Rough figures, taken from calculations and perturbed at random

With approximate HSE06, we obtain for F on O's site next to Sn on Hf's site in monoclinic HfO2 (space group P21/c) a transition level above valence band (+1/-1) of 3.9 eV.